CsTiP2O7 (P21/c), (010) surface | ML-r2SCAN+U | VBM depth below vacuum 3.89 eV
orthorhombic Ba3SiS5 (#62), Cu incorporated on the Si sublattice (CuSi) | an ML model of the study of a defect (r2SCAN+rVV10, against HSE06's band edges, with one trapped carrier's self-interaction removed) (remark: further charges may be stable) | defect formation energy (DFE) with EF at the center of the band gap, under defect-favoring growth conditions 0.12 eV
Ba7MgW8O32 (P1) | ML-B3LYP | static dielectric constant ε0 9.3
orthorhombic TlPb2BiO4 (#35), missing O atom (VO) | ML-DD-RSH-CAM (remark: further charges may be stable) | donor level (0/+1) above Ev 1.72 eV
SiO2 with a Ca3Y metal gate | ML-r²SCAN (remark: a learned potential made the glass; this method failed a lab check) | effective metal work function 3.01 eV
CuBr(100) on top of ZnSe(110) | ML-r2SCAN+rVV10 with HSE06 band edges | valence band offset ΔEv (positive if lower in ZnSe) 0.61 eV
orthorhombic Ca4Co2N (#65) | ML-r²SCAN | formation enthalpy -0.28 eV/atom
BaMg2P2(10-11) with a KLaS2(0001) overlayer, lattice match 4 | ML-r2SCAN+rVV10 (remark: this method failed a lab check) | interface separation energy 0.43 J/m²
amorphous 37Nb2O5–47.8TiO2–8Ta2O5–7.2BaO (mol%) | ML-r2SCAN+rVV10 (remark: a learned potential made the glass) | mass density ρm 4.73 g/cm^3
Rb3AcU2Te6 (C2/m) | ML-HSE06 | high-frequency dielectric constant ε∞ 5.81
tetragonal V8AlSi7As8(111) slab (#115) | ML-r²SCAN | surface energy γ 1.60 J/m²
3C-SiC(110) covered by Nb3Pt | ML-r2SCAN with HSE06 band edges (remark: this method failed a lab check) | Schottky barrier to the conduction band 0.45 eV
monoclinic BaIn2O4 (#14), K incorporated on the Ba sublattice (KBa) | ML-DD-RSH-CAM (remark: further charges may be stable) | acceptor level (-1/0) above Ev 1.49 eV
Ag2SiO3 (Cc), (110) surface | ML-r2SCAN+rVV10 | surface energy γ 0.84 J/m²
LaBO3(011) with a Ti3Al(0001) overlayer | ML-r2SCAN+rVV10 (remark: this method failed a lab check) | interface separation energy 1.31 J/m²
Si(111) covered by Er5Si3 | ML-r2SCAN with HSE06 band edges (remark: this method failed a lab check; 4f levels left out) | Schottky barrier to the conduction band 0.28 eV